Estimated by a model fitted to DFT

compound, space group, system, theory, remark, result
3C-silicon carbide, #216, "C-vacancy-assisted migration of C-site S, neutral charge state", surrogate r2SCAN, -, migration barrier 4.25 eV
h-boron nitride, -, Ga_B-P_N, estimated HSE06, -, association energy (energy released on pairing) for Ga_B^{0} + P_N^{+} → (Ga_B-P_N)^{+} 0.94 eV
GaN, P63mc, "P migration by the interstitial mechanism, wurtzite, charge +5", estimated r2SCAN, -, migration barrier 2.6 eV
wurtzite aluminum nitride, #186, La_Al-Mg_Al, ML-HSE06, -, association energy (energy released on pairing) for neutral defects 0.54 eV
molybdenite (molybdenum disulfide), #194, Ge_Mo-P_S, ML-estimated HSE06, shallow levels aren't counted, charge-state transition level (-/2-) under the CBM 0.58 eV
low quartz (silica), -, V_O-F_i, ML-estimated HSE06, -, association energy (energy released on pairing) for Fermi energy at the valence band edge 1.86 eV
β-gallium oxide, #12, "migration of the Pt interstitial, 1+ charge state", ML-HSE06, -, migration barrier 0.68 eV
monoclinic hafnium oxide, -, Be_Hf-C_O, estimated HSE06, shallow levels aren't counted, charge-state transition level (4+/2+) under the CBM 3.44 eV
zinc blende gallium antimonide, #216, K_Ga-Li_Ga, ML-HSE06, -, association energy (energy released on pairing) for K_Ga^{0} + Li_Ga^{2-} + h⁺ → (K_Ga-Li_Ga)^{-} 0.56 eV
CuAu-I ordered InGaAs2, P-4m2, "Mn on Ga's site next to a vacancy of Ga, an ordered alloy", ML-estimated HSE06, -, association energy (energy released on pairing) for Fermi energy at the conduction band edge -0.28 eV
A-lanthanum oxide, -, C_La-Si_La, ML-estimated HSE06, -, association energy (energy released on pairing) for C_La^{3+} + Si_La^{+} → (C_La-Si_La)^{4+} 0.82 eV
diamond-cubic germanium, #227, As_Ge-Co_i, ML-HSE06, -, association energy (energy released on pairing) for neutral defects -0.08 eV